Estimates, from a fitted model

compound | ML-estimated elastic constant C12 [GPa]
Rb₉Nd₃AgI₁₉: 9
Li₁.₄K₀.₆PtF₆: 25
MnMg₀.₂₅In₀.₇₅Cu₂: 80
NaGa₃Se₅: 18
YbB₂Se₄Br (space group P4/mmm): 20
Mg₂SiH₈C₂: 21
Cs₀.₈Rb₀.₂Cl: 9
Pt₀.₄Co₀.₆: 140
Au₀.₉₁Zr₀.₀₉: 130
Mg6Si3H4C: 28
Mn3.14Ga0.86: 62
NiRh₂F₈: 37
TaS: 120
CsBaF3: 23
Gd₀.₉La₀.₁AsO₄: 64
Zn₀.₇₁₀₄Ca₀.₀₂₉₆Fe₀.₁₈Mg₀.₀₈Al₁.₉₉O₄: 170
Cs2Br6Se: 10
NbO₂Cl: 34
Ni₀.₈₄Cr₀.₁₆: 160
O₅SiB₂: 56
CuLiF₃: 40
Os₀.₉₁Re₀.₀₉: 230
Tl₀.₁Bi₀.₉: 31
GaVO₄: 90
CCr₂CeGe₂: 80
AgS₃: 18
Cs₀.₉₅Fe₀.₀₅: 2.6
AlCO3: 80
Ni₀.₈₂Au₀.₁₈: 150
TiW₂O₈: 74
CdH₂S₂: 21
Tb₂Ni₀.₈₁Ru₀.₀₉Si₂.₉₄: 71